Surrogate-model predictions

According to ML-predicted r²SCAN+rVV10, C49 ZrSi$_{2}$(010) on tetragonal Cu$_{2}$ZnSnSe$_{4}$(001) (remark: this method failed a lab check: work of separation) has a W$_{sep}$ of 2.56 J m-2.
According to ML-predicted r²SCAN+rVV10, R-3 CaMgC2O6(10-11) on P-31m PbSb2O6(11-20) has a W$_{sep}$ of 0.79 J m-2.
At the ML-predicted r²SCAN+rVV10 level, trigonal IrGe$_{4}$(0001) on 1T-PtTe$_{2}$(0001) shows a W$_{sep}$ of 0.86 J m-2.
At the ML-predicted r²SCAN+rVV10 level, cubic LaMg$_{2}$(100) on rock-salt MgO(100) (remark: this method failed a lab check: work of separation) shows a W$_{sep}$ of 0.89 J m-2.
At the ML-predicted r²SCAN+rVV10 level, monoclinic Nb$_{2}$Se(100) on 1T'-MoTe$_{2}$(001) shows a W$_{sep}$ of 0.92 J m-2.
At the ML-predicted r²SCAN+rVV10 level, Fm-3m LaH2(110) on I-42m V3S(100) shows a W$_{sep}$ of 1.87 J m-2.
According to ML-predicted r²SCAN+rVV10, P42/mnm TiO2(100) on Fm-3m LaP(100) has a W$_{sep}$ of 0.61 J m-2.
According to ML-predicted r²SCAN+rVV10, tetragonal ZrAl$_{3}$(001) on orthorhombic BaCu$_{2}$Se$_{2}$(001) (remark: this method failed a lab check: work of separation) has a W$_{sep}$ of 2.06 J m-2.
At the ML-predicted r²SCAN+rVV10 level, Fddd TiGe2(111) on I4/mcm Ni2B(101) shows a W$_{sep}$ of 3.4 J m-2.
At the ML-predicted r²SCAN+rVV10 level, δ-Ni$_{2}$Si(100) on trigonal CaI$_{2}$(0001) (remark: this method failed a lab check: work of separation) shows a W$_{sep}$ of 0.5 J m-2.
At the ML-predicted r²SCAN+rVV10 level, I4/mmm Gd2BiO2(101) on I4/mmm Ba4As2O(101) (remark: this method failed a lab check: work of separation) shows a W$_{sep}$ of 1.14 J m-2.
According to ML-predicted r²SCAN+rVV10, β-WP$_{2}$(021) on hexagonal GaS(0001) (remark: this method failed a lab check: work of separation) has a W$_{sep}$ of 0.22 J m-2.
At the ML-predicted r²SCAN+rVV10 level, Ir(111)/Al-terminated Ti$_{2}$AlN(0001) (211 MAX structure) (remark: this method has passed no lab check, and failed one on pairs that react) shows a W$_{sep}$ of 4.81 J m-2.
According to ML-predicted r²SCAN+rVV10, hexagonal TiB$_{2}$(10-11) on cubic FeSi(110) (remark: this method failed a lab check: work of separation) has a W$_{sep}$ of 3.28 J m-2.
According to ML-predicted r²SCAN+rVV10, Cmcm V2B3(010) on P-3m1 Ta2C(0001) has a W$_{sep}$ of 5.12 J m-2.
According to ML-predicted r²SCAN+rVV10, P63/mcm Zr5Al3C(10-10) on I41/a BaWO4(001) (remark: this method failed a lab check: work of separation) has a W$_{sep}$ of 0.92 J m-2.